Read every value below as a machine-learned estimate of what the stated method would give, not as a calculation or measurement. Some random noise has been added.

The ML-estimated HSE06 number for the pair binding energy (neutral pair from neutral constituents, energy cost of separating the pair) of H on Ge's site next to interstitial S in diamond-cubic Ge (Fd-3m) is about 2.27 eV.
Entry for the NV cluster in diamond-cubic Ge (Fd-3m) with one Al atom in an interstitial position attached (remark: all defects neutral): ML-estimated HSE06 incremental interstitial binding energy = about 5.3 eV.
For a nearest-neighbor Ta_Ge–Bi_Ge pair in zinc-blende SiGe (compositionally ordered alloy), we find the ML-estimated HSE06 pairing energy (> 0 is attractive) for neutral pair from neutral constituents to be 0.4 eV.
[ML-estimated HSE06] The E$_{b}$ for neutral pair from neutral constituents (energy released on pairing) for Co on Ge's site next to Zn on Ge's site in diamond-cubic Ge (Fd-3m) is 0.24 eV.
Entry for Hf on Si's site next to In on Si's site in diamond cubic Si (Fd-3m): ML-estimated HSE06 association energy (neutral pair from neutral constituents, energy released on pairing) = 1.00 eV.
The entry for the dopant-decorated vacancy AsS3V in Si records the ML-estimated HSE06 cluster binding energy (isolated neutral vacancy and dopants minus the neutral cluster) as 10.46 eV.
With exchange and correlation described by ML-estimated HSE06, the binding energy of the complex for neutral defects (isolated defects minus complex) for the hafnium interstitial complexed with substitutional lanthanum on the germanium site in zinc-blende Si0.5Ge0.5 (ordered mixed crystal) is about 2.42 eV.
Note on one Al atom in an interstitial position added to a vacant site bordered by two P in substitutional positions in diamond cubic Si (Fd-3m, cubic): trapping energy (energy released when the neutral cluster binds one more neutral interstitial) with ML-estimated HSE06 is about 5.56 eV.
Property: pair binding energy for neutral pair from neutral constituents (positive = bound); system: In on Si's site next to interstitial S in zinc-blende SiGe (F-43m, an ordered alloy); ML-estimated HSE06 value: 0.4 eV.
The value we adopt for the ML-estimated HSE06 association energy (neutral pair from neutral constituents, positive if bound) of a vacancy of Ge next to interstitial Co in zinc-blende SiGe (F-43m, an ordered alloy) is 3.5 eV.
